Output of a DFT surrogate for real and hypothetical materials (not simulated directly).

Crystal & Symmetry & Method & Predicted energy gap [eV] \\
\hline
MnFe$_{7}$Sb$_{14}$Pt$_{7}$ & P$\bar{4}$m2 & ML-DFT-r2SCAN & 0.00 \\